Estimates from a network trained on simulations (not first-principles results):

We ran an ML model of a dielectric-dependent hybrid + spin-orbit coupling on the interface of SrSnO3 with Ba0.5Sr0.5Zr0.25Sn0.75O3, strained to BiLuO3 (001) (remark: this method failed a lab check) and found that its conduction band offset (Ba0.5Sr0.5Zr0.25Sn0.75O3 relative to SrSnO3) is 0.89 eV.